TlMgPO$_4$ (P2$_1$, #4) by ML-DFT (r2SCAN) (remark: without LO-TO splitting) => top zone-centre optical mode 1117 cm^-1
K4Na4Si3O10 (C2/m) by ML-DFT (r2SCAN) (remark: without LO-TO splitting) => top zone-centre optical mode 1021 cm^-1
CaAg$_2$MgV$_2$O$_8$ (P$\bar{3}$, #147) by ML-DFT (r2SCAN) (remark: without LO-TO splitting) => top zone-centre optical mode 899 cm^-1
Cs$_2$KYCl$_6$ (Fm$\bar{3}$m, #225) by ML-r2SCAN+rVV10 (remark: without LO-TO splitting) => top zone-centre optical mode 306 cm^-1